Surrogate-model predictions

[surrogate r²SCAN+rVV10] Pt (111) (Fm-3m) on Pb (110) (Fm-3m): work of separation per unit area = 2.67 J m⁻²
[surrogate r²SCAN+rVV10] Al (111)/CaO (001) stack (remark: this method failed a lab check: a work of adhesion's change between two substrates): interface separation energy = 0.94 J m⁻²
[surrogate r²SCAN+rVV10] P-3m1 BaMg2P2(0001) on P63/mmc Na3P(0001): work of separation per unit area = 0.66 J m⁻²
[surrogate r²SCAN+rVV10] Ti(0001) on Pt-ended PtCoO2(0001) (delafossite structure) (remark: this method has passed no lab check, and failed one on pairs that react): interface separation energy = 7.88 J m⁻²
[surrogate r²SCAN+rVV10] Cu (111) (Fm-3m) on CsF (110) (Fm-3m) (remark: this method failed a lab check: work of separation): work of separation per unit area = 0.43 J m⁻²
[surrogate r²SCAN+rVV10] Pnma FeB(110) on Pm-3m TiTc(100): work of separation per unit area = 4.75 J m⁻²
[surrogate r²SCAN+rVV10] ZrPtGe (001) (Pnma) on Pm (0001) (P63/mmc): work of separation per unit area = 3.25 J m⁻²
[surrogate r²SCAN+rVV10] ScRh3 (100) (Pm-3m) on Cu (110) (Fm-3m): work of separation per unit area = 3.75 J m⁻²